melt-quenched amorphous Si₀.₆₅B₀.₂₄Ca₀.₁₁Ox
functional: ML-r2SCAN
remark: a learned potential made the glass
ε(0): 4.7